Properties predicted by machine learning (not calculations):

When a-Si0.5Al0.37Zr0.13OxNy (N/(N+O) = 0.32) is calculated with ML-r²SCAN (remark: a learned potential made the glass), the static dielectric constant is 9.0. When the Zr3Ni12Ga (110) surface (No. 123) is calculated with ML-r²SCAN, the surface energy is 2.34 J/m2. We ran an ML model of the study of adsorption in HSE06+D4 (starting from r2SCAN's structures) on the Ca2Mg3Rh (0001) surface (No. 166) and found that its adsorption energy of H by HSE06+D4 is -0.67 eV. When I4/mmm Sr2TiO4(110) on Pnma SrV2O6(001) is calculated with ML-r2SCAN+rVV10 (remark: this method failed a lab check), the work of separation is 1.15 J/m².